Estimated by a model fitted to DFT

Task: estimate the ML-estimated r²SCAN+rVV10 result for TiSi₂(010) [Fddd] on a Ni₂B(211) [I4/mcm] substrate.
Answer: W_sep 3.6 J m⁻²

Task: estimate the ML-estimated r²SCAN+rVV10 result for Cmcm ZrSi2(021) on P21/c Bi2O3(010) (remark: this method failed a lab check: work of separation).
Answer: W_sep 0.84 J m⁻²

Q: What does ML-estimated r²SCAN+rVV10 give for Fm-3m LuS(100) on Im-3m Li(100)?
A: The W_sep is 0.92 J m⁻².

Task: estimate the ML-estimated r²SCAN+rVV10 result for Sc₃InN(110) [Pm-3m] on a CaAg(111) [Cmcm] substrate.
Answer: W_sep 1.43 J m⁻²

Task: estimate the ML-estimated r²SCAN+rVV10 result for C2/m CuAl(001) on P6/mmm SrAg5(0001).
Answer: W_sep 2.19 J m⁻²

Q: What does ML-estimated r²SCAN+rVV10 give for CuPd(110) in contact with Ga₂O₃(100) (β-gallia type) (remark: this method failed a lab check: a work of adhesion's change between two substrates)?
A: The W_sep is 0.97 J m⁻².

Task: estimate the ML-estimated r²SCAN+rVV10 result for SiC(111)B [F-43m] on a K₃Bi(0001) [P6₃/mmc] substrate.
Answer: W_sep 1.68 J m⁻²

Q: What does ML-estimated r²SCAN+rVV10 give for Ti₂GaC(0001) [P6₃/mmc] on an YH₂(111) [Fm-3m] substrate?
A: The W_sep is 2.33 J m⁻².

Q: What does ML-estimated r²SCAN+rVV10 give for ScPt(110) [Pm-3m] on a ZnGa₂O₄(110) [Fd-3m] substrate (remark: this method failed a lab check: work of separation)?
A: The W_sep is 3 J m⁻².

Q: What does ML-estimated r²SCAN+rVV10 give for NaMgAs(101) [P4/nmm] on a BiOCl(001) [P4/nmm] substrate?
A: The W_sep is 0.38 J m⁻².

Q: What does ML-estimated r²SCAN+rVV10 give for Sc₃InN(110) [Pm-3m] on an AlAs(110) [F-43m] substrate (remark: this method failed a lab check: work of separation)?
A: The W_sep is 1.62 J m⁻².

Task: estimate the ML-estimated r²SCAN+rVV10 result for YSi₂(10-10) [P6/mmm] on a Ni₃P(110) [I-4] substrate.
Answer: W_sep 2.64 J m⁻²

Task: estimate the ML-estimated r²SCAN+rVV10 result for SnO₂(101) [P4₂/mnm] on an As₂SO₆(001) [P2₁2₁2] substrate.
Answer: W_sep 0.66 J m⁻²

Task: estimate the ML-estimated r²SCAN+rVV10 result for YGa₂(0001) [P6/mmm] on a BaCu₂Se₂(100) [Pnma] substrate (remark: this method failed a lab check: work of separation).
Answer: W_sep 2.67 J m⁻²

Task: estimate the ML-estimated r²SCAN+rVV10 result for FePd(001) [P4/mmm] on a FeCo(110) [Pm-3m] substrate.
Answer: W_sep 5.54 J m⁻²

Task: estimate the ML-estimated r²SCAN+rVV10 result for Y₃Ge₄(001) [Cmcm] on a Cu₃NbS₄(110) [P-43m] substrate (remark: this method failed a lab check: work of separation).
Answer: W_sep 1.55 J m⁻²